Surrogate-model predictions

According to ML-estimated r2SCAN+rVV10, monoclinic CoGe(001) on a cubic SrHg(111) substrate has a work per unit area to separate the interface into two free surfaces of 2.2 J/m^2.
According to ML-estimated r2SCAN+rVV10, cubic Fe4N(110) on a cubic SrPd2(100) substrate has a work per unit area to separate the interface into two free surfaces of 2.6 J/m^2.
At the ML-estimated r2SCAN+rVV10 level, P63/mmc Cd(10-11) on P4/mbm V3B2(100) shows a work per unit area to separate the interface into two free surfaces of 2.7 J/m^2.
According to ML-estimated r2SCAN+rVV10, a film of In(101) on ZrSi(210) (remark: this method has passed no lab check, and failed one on pairs that react) has a reversible work per unit area to separate the interface into two free surfaces of 1.7 J/m^2.